# Surrogate-model predictions for materials that may not exist (not calculations)

| Formula | Method | Remark | Work of separation [J/m²] |
|---|---|---|---|
| sodium tantalate (001) (orthorhombic perovskite structure)/cadmium(0001) interface | ML-r2SCAN+rVV10 | this method failed a lab check | 0.46 |